Formula & Symmetry & System & Functional & Remark & Result \\
\hline
benitoite-type BaSi$_4$O$_9$ & - & potassium at the barium position (K$_{\mathrm{Ba}}$) & ML-DD-RSH-CAM & further charges may be stable & (0/-) acceptor level above the valence band 2.2 eV \\
Ga$_2$SeS & P$\bar{6}$m2 & - & ML-r2SCAN and r2SCAN+rVV10 & - & static k value 9 \\
HfCu3Re6Zn2 & P3m1 & - & ML-r²SCAN & - & modulus of rigidity (G) 81 GPa \\
ZrCuW$_2$O$_8$ & P2/c & - & ML-DD-r2SCANH with spin-orbit coupling & - & estimated bandgap energy 1.6 eV \\
Na6U3Si2GeO18 & R3m & - & ML-HSE06, on the structure from r2SCAN+U & - & electronic dielectric constant 3.0 \\
B$_{17.6}$Al$_{14.9}$Na$_{12.6}$O$_{55}$ glass & - & - & ML-r2SCAN+rVV10 & a learned potential made the glass & volumetric mass density 2.3 g/cm³ \\
(010)-oriented InGa$_2$Si$_3$Ge$_3$P$_3$ surface & Cc & - & ML-r2SCAN+rVV10 & - & E$_{vac}$ − E$_{VBM}$ 5.2 eV \\
Ag (100)/1L-PtSe$_2$ & - & - & ML-r2SCAN+rVV10 with HSE06 band edges & this method failed a lab check & electron barrier height 0.8 eV \\
junction between In$_{0.375}$Al$_{0.625}$As$_{0.25}$Sb$_{0.75}$ and In$_x$Ga$_{1-x}$As (x = 0.0625) on a (110) GaAs$_{0.375}$P$_{0.625}$ substrate & - & - & ML-HSE06 + SOC & this method failed a lab check & ΔE$_v$ (In$_{0.375}$Al$_{0.625}$As$_{0.25}$Sb$_{0.75}$ relative to In$_{0.0625}$Ga$_{0.9375}$As) 0.8 eV \\
a-ZrO$_2$ with an Al$_3$Au overlayer & - & - & ML-r²SCAN & a learned potential made the glass; this method failed a lab check & effective gate work function φ$_m$,eff 3.6 eV \\
ZnGa$_2$GeN$_4$ & I$\bar{4}$2m & neutral missing nitrogen atom (v$_{\mathrm{N}}$), N-rich regime & ML-r²SCAN & - & formation energy 3.5 eV \\
Zn6BPH4Pd6 & I4/mmm & - & ML-r²SCAN & - & formation enthalpy -0.2 eV atom⁻¹ \\